La2MgO12Te2Ti2 [C2, No. 5]
functional: ML-r2SCAN+U
estimated electronic band gap: 2.70 eV

NdScGe [I4/mmm]
functional: ML-DFT-r2SCAN
modulus of rigidity (G): 48.0 GPa

Ir(111) on top of LiNbO3(11−20)
functional: ML-r2SCAN+rVV10
remark: this method failed a lab check
interfacial work of separation: 1.36 J m-2

Mo5Si3 on β-Ga2O3(100)
functional: ML-r2SCAN with HSE06 band edges
remark: this method failed a lab check
ΦBn: 0.37 eV